Machine-learning estimates, not calculations

Al2O3 (C2/m), Ta migration by the interstitial mechanism, θ-phase, charge +1 by ML-HSE06 hybrid DFT -> migration barrier 0.93 eV
m-HfO2, O-Lu pair (O(i)–Lu(Hf)) by ML-HSE06 hybrid DFT -> pair binding energy (energy cost of separating the pair) for Lu(Hf)[−] + O(i)[2+] → (Lu(Hf)–O(i))[+] 0.91 eV
4H-SiC, vacancy-F pair (V(C)–F(Si)) by ML-estimated HSE06 hybrid DFT -> pair binding energy (energy cost of separating the pair) for F(Si)[−] + V(C)[0] → (F(Si)–V(C))[−] 3.91 eV
HfZrO4 (Pc), Sb-Fe pair (Sb(Zr)–Fe(Hf)), compositionally ordered alloy by ML-predicted HSE06 hybrid DFT -> pair binding energy (energy cost of separating the pair) for Fe(Hf)[+] + Sb(Zr)[+] → (Fe(Hf)–Sb(Zr))[2+] -0.05 eV
α-quartz SiO2 (P3221), Sc on Si's site next to Te on O's site by ML-estimated HSE06 hybrid DFT -> pair binding energy (energy cost of separating the pair) for Sc(Si)[+] + Te(O)[2+] + h⁺ → (Sc(Si)–Te(O))[4+] 5.09 eV